Estimated by a model fitted to DFT

A carbon interstitial next to a tellurium substitutional on oxygen in monoclinic hafnium(IV) oxide (P21/c, monoclinic) was studied in surrogate HSE, where its complex binding energy for neutral defects (positive if bound) equals 1.17 eV.
A sodium interstitial next to a cobalt interstitial in diamond cubic elemental silicon was studied in surrogate HSE, where its complex binding energy for Fermi energy at the valence band edge (positive if bound) equals -0.28 eV.
A chromium interstitial next to a zinc substitutional on gallium in beta-gallium sesquioxide (C2/m, monoclinic) was studied in ML-predicted HSE, where its complex binding energy for neutral defects (positive if bound) equals 3.55 eV.
A zirconium substitutional on gallium next to a barium substitutional on gallium in hexagonal gallium mononitride was studied in ML-predicted HSE, where its complex binding energy for Fermi energy at mid-gap (positive if bound) equals 0.58 eV.
Within estimated HSE, a tin substitutional on tungsten next to a calcium substitutional on tungsten in 2H-tungsten(IV) selenide is found to have a complex binding energy for Ca_W[−2] + Sn_W[−1] → (Ca_W-Sn_W)[−3] (positive if bound) of -0.41 eV.
Within surrogate HSE, a manganese interstitial next to a germanium substitutional on aluminum in wurtzite aluminium nitride is found to have a complex binding energy for Ge_Al[−1] + Mn_i[0] → (Ge_Al-Mn_i)[−1] (positive if bound) of 0.99 eV.
A sodium interstitial next to a gallium substitutional on boron in zinc blende boron nitride was studied in ML-predicted HSE, where its complex binding energy for Ga_B[0] + Na_i[0] → (Ga_B-Na_i)[0] (positive if bound) equals 1.11 eV.
Within estimated HSE, a zirconium substitutional on silicon next to a hafnium substitutional on silicon in β-trisilicon tetranitride (P63/m, hexagonal) is found to have a complex binding energy for Hf_Si[0] + Zr_Si[0] → (Hf_Si-Zr_Si)[0] (positive if bound) of 0.03 eV.
A chromium interstitial next to a lanthanum substitutional on zirconium in ordered Hf0.5Zr0.5O2 (Pc, monoclinic) (compositionally ordered alloy) was studied in ML-HSE, where its complex binding energy for La_Zr[−1] + Cr_i[0] → (La_Zr-Cr_i)[−1] (positive if bound) equals 0.33 eV.
Within ML-predicted HSE, a scandium substitutional on silicon next to an arsenic substitutional on oxygen in alpha-quartz silicon(IV) oxide is found to have a complex binding energy for As_O[0] + Sc_Si[−1] → (As_O-Sc_Si)[−1] (positive if bound) of 0.57 eV.
Within ML-HSE, a germanium vacancy defect next to a ruthenium substitutional on silicon in zinc blende Si0.5Ge0.5 (F-43m, cubic) (compositionally ordered alloy) is found to have a complex binding energy for neutral defects (positive if bound) of 2.17 eV.
Within ML-HSE, a lutetium substitutional on zirconium next to a germanium substitutional on zirconium in monoclinic zirconium(IV) oxide (P21/c, monoclinic) is found to have a complex binding energy for Ge_Zr[+1] + Lu_Zr[0] → (Ge_Zr-Lu_Zr)[+1] (positive if bound) of 0.43 eV.
Within ML-estimated HSE, a scandium substitutional on gallium next to an aluminum substitutional on indium in InGaZnO4 (indium gallium zinc oxide) (P2/m, monoclinic) (compositionally ordered alloy) is found to have a complex binding energy for Fermi energy at the valence band edge (positive if bound) of 0.12 eV.
Within ML-HSE, an oxygen substitutional on carbon next to a bismuth substitutional on carbon in 4H-carborundum (P63mc, hexagonal) is found to have a complex binding energy for Bi_C[0] + O_C[0] → (Bi_C-O_C)[0] (positive if bound) of 1.65 eV.
An iron interstitial next to a barium substitutional on gallium in zinc blende gallium monophosphide was studied in surrogate HSE, where its complex binding energy for Ba_Ga[−1] + Fe_i[0] → (Ba_Ga-Fe_i)[−1] (positive if bound) equals 0.27 eV.
Ca on La's site next to a vacancy of La in hexagonal La2O3 (P-3m1) was studied in estimated HSE, where its complex binding energy for Fermi energy at mid-gap (positive if bound) equals -0.31 eV.
A carbon interstitial next to a germanium substitutional on zinc in wurtzite zinc monoxide was studied in ML-estimated HSE, where its complex binding energy for Ge_Zn[+2] + C_i[+1] → (Ge_Zn-C_i)[+3] (positive if bound) equals -1.01 eV.
A cobalt interstitial next to a fluorine substitutional on tellurium in zinc blende ZnTe was studied in estimated HSE, where its complex binding energy for F_Te[−1] + Co_i[+1] → (F_Te-Co_i)[0] (positive if bound) equals 0.99 eV.
A lithium interstitial next to substitutional titanium in α-germanium was studied in surrogate HSE, where its complex binding energy for Ti_Ge[0] + Li_i[+1] → (Ti_Ge-Li_i)[+1] (positive if bound) equals 0.11 eV.
Within ML-predicted HSE, a titanium substitutional on tungsten next to a nitrogen substitutional on sulfur in tungstenite (tungsten(IV) sulfide) (P63/mmc, hexagonal) is found to have a complex binding energy for N_S[−1] + Ti_W[−2] → (N_S-Ti_W)[−3] (positive if bound) of -1.1 eV.
As on O's site next to interstitial Be in alpha-Al2O3 (R-3c) was studied in ML-predicted HSE, where its complex binding energy for As_O[0] + Be_i[+2] → (As_O-Be_i)[+2] (positive if bound) equals 0.55 eV.
A sulfur vacancy defect next to a strontium substitutional on zinc in cubic zinc monosulfide was studied in estimated HSE, where its complex binding energy for Sr_Zn[0] + Vac_S[0] → (Sr_Zn-Vac_S)[0] (positive if bound) equals 0.91 eV.
Within estimated HSE, Ba on Sn's site next to Ba on Sn's site in rutile SnO2 (P42/mnm) is found to have a complex binding energy for Ba_Sn[−2] + Ba_Sn[−2] → (Ba_Sn-Ba_Sn)[−4] (positive if bound) of -0.87 eV.
N on O's site next to interstitial Li in bixbyite In2O3 (Ia-3) was studied in surrogate HSE, where its complex binding energy for N_O[0] + Li_i[+1] → (N_O-Li_i)[+1] (positive if bound) equals 0 eV.
Within ML-predicted HSE, a nitrogen-on-oxygen antisite defect next to a barium substitutional on silicon in sinoite (disilicon dinitride oxide) is found to have a complex binding energy for Ba_Si[−1] + N_O[0] → (Ba_Si-N_O)[−1] (positive if bound) of 1.3 eV.
A tellurium vacancy defect next to a tin substitutional on cadmium in zinc blende cadmium(II) telluride (F-43m, cubic) was studied in ML-HSE, where its complex binding energy for Sn_Cd[0] + Vac_Te[0] → (Sn_Cd-Vac_Te)[0] (positive if bound) equals 0.88 eV.